# Estimates from a network trained on simulations for possibly hypothetical materials

The (010) surface of SrSiP2 (space group P212121) (from the bulk band edges) was studied in ML-r2SCAN+rVV10, where its conduction band minimum below the vacuum level equals 2.73 eV. A (2-1-16)-oriented surface of rhombohedral cesium hexafluoroarsenate (CsAsF₆) (space group R-3, #148) (from the bulk band edges) was studied in ML-hybrid DFT (HSE06), where its conduction band minimum below the vacuum level equals 2.74 eV. tetragonal Mg₃Na₂O₆Si (space group P4₂/mnm, #136) was studied in ML-r2SCAN shifted to the HSE06 gap, where its index of refraction at 589 nm equals 1.61. Within ML-DFT (r2SCAN), tetragonal O₆PaScSn (space group P4₂nm, #102) is found to have an electron mass parallel to the c-axis of 12.3 mₑ. triclinic N₃₅Ti₂₉ (space group P-1, #2) was studied in ML-DFT (r2SCAN), where its shear-wave speed c_s equals 5.73 km/s. Li2RaTa2O7 (space group I4/mmm) was studied in ML-DFT (r2SCAN), where its energy separation ΔE to the next valence band equals 0.002 eV. orthorhombic calcium uranate (CaUO₄) (space group Imma, #74) was studied in ML-r2SCAN+U, where its Debye temperature θ_D from the average phonon frequency equals 624 K. monoclinic Al₄Ge₂STe₆ (space group P2₁, #4) (calculated at 300 K) was studied in ML-r2SCAN+rVV10, where its lattice heat diffusivity equals 2.99 mm²/s. Within ML-r2SCAN+rVV10, triclinic CuFe₂K₆O₃₀ (space group P-1, #2) is found to have a vibrational Helmholtz free energy at 298 K of 20 meV/atom. tetragonal CuNi₂P₂Pd (space group I-4m2, #119) was studied in ML-DFT (r2SCAN), where its resistivity × MFP along the best axis equals 8.4 ×10⁻¹⁶ Ω m². triclinic Cu₆Ge₅O₁₈S (space group P1, #1) was studied in ML-r2SCAN+U, where its spacing between the uppermost valence band and the next one of like spin equals 0.032 eV. Within ML-r2SCAN shifted to the HSE06 gap, monoclinic Al₂GeMgO₆ (space group C2/c, #15) is found to have an ideal solar cell efficiency for a 0.5 μm thick absorber with direct absorption only of 0.1 %. Within ML-r2SCAN+rVV10, orthorhombic RuAs₂(010) on an orthorhombic Ag₃Sn(001) substrate, fit 2 is found to have a minimum distance across the interface d_min of 2.59 Å. rhombohedral CuRu₃Ti₂ (space group R-3m, #166) was studied in ML-DFT (r2SCAN), where its C11 equals 306 GPa. Within ML-r2SCAN+U+rVV10, CsMn4I9 (space group Pmmn) (at 300 K) is found to have a mode-heat-capacity-weighted average anharmonic linewidth as a percentage of frequency of 5.52. Within ML-hybrid DFT (HSE06), hexagonal CsKSe₂ (space group P-62m, #189) is found to have an estimated band-gap energy (incl. SOC) of 1.77 eV. Within ML-DFT (r2SCAN), tetragonal Ge₂Ni₂Np (space group I4/mmm, #139) is found to have an imaginary dielectric function ε_2 (interband only) at 5 eV of 9.8. Within ML-r2SCAN+rVV10, tetragonal BaN₂Sn₂ (space group I4/mmm, #139) is found to have an average interband ε₂ between 800 and 2500 nm of 5.9. rhombohedral Mo₆S₈Sb (space group R-3, #148) was studied in ML-DFT (r2SCAN), where its hyperbolic bandwidth equals 0.000 eV. orthorhombic EuIn₂Ni (space group Cmcm, #63) was studied in ML-DFT (r2SCAN), where its imaginary dielectric function ε_2 (interband only) at 0.5 eV equals 56. Within ML-DFT (r2SCAN), tetragonal BaBi₂CuIr (space group I-4m2, #119) is found to have a Debye-averaged speed of sound of 1.52 km/s. Within ML-r2SCAN+rVV10, TaNi2Pt (space group Amm2) is found to have a total magnetic moment per atom of 0.000 μB per atom. Tl(0001) on TiSi(110) (FeB structure) was studied in ML-r2SCAN+rVV10 (remark: this method failed a lab check), where its Young contact angle θ_Y equals 0 degrees. Within ML-r2SCAN+rVV10, the (001) surface of Y3ScSe6 (space group P21/m) (from the bulk band edges) is found to have a conduction band minimum below the vacuum level of 4.25 eV. Within ML-r2SCAN+rVV10 and r2SCAN, cubic GaIn₇P₈ (space group F-43m, #216) is found to have a magnitude of the hydrostatic piezoelectric coefficient d_h of 0.00 pC/N. Within ML-r2SCAN+U, Co2ZrSi4O12 (space group P4/nbm) is found to have an electron mass m* in the basal (ab) plane of 13.1 mₑ. A (11-20)-oriented surface of rhombohedral O₃PdSr (space group R3c, #161) was studied in ML-DFT (r2SCAN), where its mean of the two principal surface stresses (tension positive) equals 0.59 N/m. tetragonal FI₃Na₂₀Se₈ (space group I4/mcm, #140) was studied in ML-r2SCAN+rVV10, where its lower limit of lattice thermal conductivity equals 0.531 W/m·K. Within ML-r2SCAN+rVV10, orthorhombic K₂S₂TeZr (space group Cmcm, #63) is found to have a formation energy with SOC of -1.58 eV per atom. Within ML-DFT (r2SCAN), orthorhombic Co₂Ni₃Pt₃ (space group Immm, #71) is found to have an electronic density of states at the Fermi level N(E_F) of 0.89 per eV per atom. monoclinic FGaKO₄P (space group Cc, #9) was studied in ML-r2SCAN shifted to the HSE06 gap, where its estimated E_onset − E_g equals 0.925 eV. Within ML-DFT (r2SCAN), Y6Al2SnS14 (space group P3) (at 300 K) is found to have a lattice part of the thermal conductivity along c of 1.45 W/m·K.